ML-r²SCAN predicts that Ra2CoTe2RuO11 (P-1) (remark: without LO-TO splitting) has an ω$_{max}$(Γ) of 719 1/cm. ML-r²SCAN gives YGeO$_3$ (P4$_1$2$_1$2) (remark: without LO-TO splitting) an ω$_{max}$(Γ) of 807 1/cm. ML-r2SCAN+rVV10 predicts that MgInGaTe$_2$O$_2$ (Pnma) (remark: without LO-TO splitting) has an ω$_{max}$(Γ) of 653 1/cm. ML-r2SCAN+rVV10 gives ordered Ba$_{0.5}$Sr$_{0.5}$As$_2$ (Pm) (remark: without LO-TO splitting) an ω$_{max}$(Γ) of 240 1/cm. ML-r²SCAN predicts that Ca2Sb2O2S3 (Cm) (remark: without LO-TO splitting) has an ω$_{max}$(Γ) of 581 1/cm. ML-r²SCAN gives RaSnO$_3$ (Pm-3m) (remark: without LO-TO splitting) an ω$_{max}$(Γ) of 568 1/cm. ML-r2SCAN+U predicts that CaCr2In2FeO8 (P4122) (remark: without LO-TO splitting) has an ω$_{max}$(Γ) of 674 1/cm. ML-r2SCAN+rVV10 gives Bi8Te9 (R-3m) (remark: without LO-TO splitting) an ω$_{max}$(Γ) of 145 1/cm. ML-r²SCAN predicts that Ca$_8$Ge$_7$VO$_{24}$ (P-1) (remark: without LO-TO splitting) has an ω$_{max}$(Γ) of 809 1/cm. ML-r²SCAN predicts that MnS6F2 (C2/m) (remark: without LO-TO splitting) has an ω$_{max}$(Γ) of 515 1/cm. ML-r2SCAN+U gives Mg$_3$VO$_4$ (Pm-3m) (remark: without LO-TO splitting) an ω$_{max}$(Γ) of 555 1/cm. ML-r2SCAN+U gives LiBa₃RuMoO₉ (P-3m1) (remark: without LO-TO splitting) an ω$_{max}$(Γ) of 795 1/cm. ML-r²SCAN predicts that BaBe$_2$P$_2$ (P4$_2$mc) (remark: without LO-TO splitting) has an ω$_{max}$(Γ) of 568 1/cm. ML-r²SCAN predicts that BaPtP (P-6m2) (remark: without LO-TO splitting) has an ω$_{max}$(Γ) of 294 1/cm. ML-r²SCAN predicts that BeAlSiO$_3$N (Pm) (remark: without LO-TO splitting) has an ω$_{max}$(Γ) of 1049 1/cm. ML-r2SCAN+rVV10 predicts that KCdAuS$_2$ (Cmme) (remark: without LO-TO splitting) has an ω$_{max}$(Γ) of 337 1/cm.